Predictions of a model fitted to DFT for real and hypothetical materials.

ML-r²SCAN+rVV10 run on rhombohedral sodium yttrium protactinium selenide Na3Y3PaSe8 (R-3m) finished: mean electron effective mass = 0.8 electron masses
ML-r²SCAN+D3 run on amorphous Ge34Ga15S37Te14 (remark: a learned potential made the glass) finished: formation energy = -0.3 eV/atom
ML-r²SCAN run on monoclinic potassium calcium lead oxide K2Ca6Pb4O15 (P2/c) finished: mean electron effective mass = 0.5 electron masses
ML-r²SCAN run on NbThSi2 (Pmma), (001) surface finished: surface energy = 1.3 J/m²
ML-r²SCAN run on tetragonal niobium titanium silicide Nb2Ti2Si (I4/mmm) finished: plasma frequency = 4.2 eV
ML-r²SCAN run on NaHoTi2O6 (P21/m), (001) surface, from the bulk band edges (remark: 4f levels left out) finished: ionization potential = 6.2 eV
ML-r²SCAN run on orthorhombic gallium niobium oxide GaNbO4 (Cmmm) finished: mean electron effective mass = 0.6 electron masses
ML-DD-RSH-CAM run on trigonal cesium potassium zirconium sulfide CsKZrS3 (P-3m1), S self-interstitial (S_i) (remark: further charges may be stable) finished: transition level above valence band (+1/0) = 0.9 eV
ML-r²SCAN+U+rVV10 run on rhombohedral CdO3Si (R-3) finished: bulk modulus = 202 GPa
ML-r²SCAN+rVV10 with HSE06 band edges run on orthorhombic ordered Rb0.5K0.5Fe2S3 (Amm2), Ba dopant on a Rb site (Ba_Rb), at the allowed chemical potentials that minimize its formation energy (remark: further charges may be stable) finished: formation energy with Fermi level in mid gap = 0.3 eV
ML-r²SCAN run on cubic Ru-W-Ga compound Ru2WGa (Fm-3m), (111)-oriented surface finished: work function = 4.9 eV
ML-r²SCAN+rVV10 run on trigonal Bi7ITe10 (P3m1), (11-20)-oriented surface finished: surface energy = 0.5 J/m²
ML-r²SCAN with HSE06 band edges run on orthorhombic strontium scandium aluminum sulfide Sr2ScAlS5 (Pnnn), S vacancy defect (Vac_S) (remark: further charges may be stable) finished: transition level above valence band (+1/0) = 2.8 eV
ML-r²SCAN+rVV10 run on orthorhombic yttrium osmium sulfide Y2OsS2 (Pnma) finished: predicted band gap = 0.0 eV
an ML model of a learned potential run on amorphous Y43Al40Nd10Ge7 oxide finished: density = 4.4 g/cm³
ML-r²SCAN+D3 run on amorphous Ge17Sb22Te61 (remark: a learned potential made the glass) finished: formation energy = 0.0 eV/atom
ML-r²SCAN+rVV10 run on L21 Co2FeAl (100) covered by fluorite-type NiSi2 (111), lattice match 4 (remark: this method failed a lab check) finished: work of separation = 4.7 J/m²
ML-r²SCAN+rVV10 run on CuNb4S8 (F-43m) finished: predicted band gap = 0.0 eV
ML-HSE06 run on Ag3AsSe4 (Pmn21), Si on As's site (remark: further charges may be stable) finished: transition level above valence band (0/-1) = 0.1 eV
ML-HSE06 + spin-orbit coupling run on interface of AlAsP (P content 68.75%) with AlPSb (Sb content 6.25%), (001) orientation, at the in-plane lattice constant of GaAs (remark: this method failed a lab check) finished: hole barrier from the first layer into the second = -0.1 eV
ML-r²SCAN run on orthorhombic holmium nickel germanide Ho3NiGe2 (Pnma) finished: shear modulus = 50 GPa
ML-r²SCAN run on amorphous Zr45Ti36Ba19 oxide (remark: a learned potential made the glass) finished: static dielectric constant = 21
ML-r²SCAN run on monoclinic Cu-Ti compound Cu6Ti5 (C2/c), neutral Ti vacancy defect (Vac_Ti), titanium-rich environment finished: formation energy = 2.0 eV
an ML model of the study of a defect (r²SCAN, against HSE06's band edges) run on monoclinic zinc phosphide ZnP2 (P21/c), Li dopant on a Zn site (Li_Zn) (remark: further charges may be stable) finished: defect's formation energy in mid-gap, under the growth that favours it = 0.3 eV